Machine-learned estimates follow: all values approximate what the named method would give, and none is a calculation or measurement. Some random noise has been added.

Within ML-predicted r²SCAN, the relaxed separation work (lower of the values for leaving the impurity on the film or on the substrate) for Bi(0001) on wurtzite-type GaN(10-10) with nitrogen at an areal density of 9.9 nm^-2 where the two meet (remark: not checked against measurements) comes to about 0.06 J/m².
The ML-predicted r²SCAN functional places the impurity-modified work of separation for Pt(111) on delafossite-type PtCoO2(01-12) with hydrogen at a coverage of 0.60 ML where the two meet (remark: not checked against measurements) at about 0.96 J/m².
What does ML-predicted r²SCAN give for the work of adhesion (energy per area to part the interface into relaxed surfaces, leaving the impurity where the energy is lower) of the Nb(110)/C49-type HfSi2(111) boundary decorated with 1.1e15 atoms/cm² of chromium (remark: not checked against measurements)? 4.11 J/m².
Property: separation energy per unit area (after relaxation, impurity kept on the side that minimizes the energy); system: Cu(001) on ruthenium diboride-type RuB2(110) with 10.2 atoms/nm² of magnesium between them (remark: not checked against measurements); ML-predicted r²SCAN value: 2.3 J/m².
The ML-predicted r2SCAN+rVV10 prediction for the relaxed separation work (lower of the values for leaving the impurity on the film or on the substrate) of the Al(111)/B-terminated aluminium diboride-type TaB2(0001) boundary decorated with 1.7e14 sulfur atoms per square centimetre (remark: this method has passed no lab check, and failed one on pairs that react) is 1.16 J/m².
Method: ML-predicted r²SCAN; property: relaxed work of separation; structure: an interface holding phosphorus at 3/4 monolayer coverage between W(110) and rock salt-type HfN(110) (remark: not checked against measurements); value: 2.71 J/m².
This section concerns Y(0001) on δ-MoN-type MoN(10-10) with carbon at 2.3 atoms per nm² between them (remark: this method has passed no lab check, and failed one on pairs that react), whose work of separation (relaxed, with the impurity staying on whichever surface gives the lower energy) in ML-predicted r2SCAN+rVV10 is about 2.7 J/m².
Based on ML-predicted r2SCAN+rVV10, the relaxed work of separation (impurity left on the energetically preferred surface) for an interface holding 0.47 ML of chlorine between Au(111) and rutile-type RuO2(110) (remark: this method has passed no lab check, and failed one on pairs that react) is estimated at about 0.7 J/m².
For a system consisting of the Au(111)-on-Sr-terminated orthorhombic perovskite-type SrHfO3(101) interface carrying hydrogen at a dose of 8.3e14 cm^-2 (remark: this method failed a lab check: a work of adhesion's change between two substrates), the ML-predicted r2SCAN+rVV10 relaxed interfacial work of separation is 1.3 J/m².
